Predictions of a model fitted to DFT for possibly hypothetical materials (not calculations).

With ML-r²SCAN, we obtain for the interchange of one Co atom and one B atom in YCo₂B₂ (Fddd) (charge: 0) a total energy change on exchanging the positions of two nearby atoms of 2.32 eV.
Calculations on the junction between PbSnO₃ and CaHfₓTi₁₋ₓO₃ (x = 0.5), coherently strained to (001)-oriented LSAT with an ML model of a dielectric-dependent hybrid + spin-orbit coupling (remark: this method failed a lab check) yield a CBO (CaHf₀.₅Ti₀.₅O₃ relative to PbSnO₃) of 0.94 eV.
With ML-r2SCAN+rVV10, we obtain for amorphous La53Nb37Si10 oxide (remark: a learned potential made the glass) an elastic modulus (E) of 77 GPa.
Calculations on Ir(111) on ZnO(10−10) (wurtzite structure) with ML-r2SCAN+rVV10 with HSE06 band edges yield an n-type SBH of 0.52 eV.
With ML-HSE, we obtain for Li on Zn's site in Mg2CdZn2S5 (I-4m2) (remark: further charges may be stable) a charge-state transition level (0/-) referenced to the VBM of 0.46 eV.
Calculations on ZrPdSnSi2 (I4mm) with ML-r²SCAN yield a formation enthalpy of -0.41 eV/atom.
Calculations on In₂Cr₃O₆N (R3m) (temperature: 300) with ML-r²SCAN yield a Tr(κ_L)/3 of the isotopically pure material at 300 K (BTE, r2SCAN functional) of 24.3 W m-1 K-1.
Calculations on Y₂HfAl₁₂Ge₁₃Se₄ (R32) with ML-r²SCAN yield a bulk modulus B_0 of 71 GPa.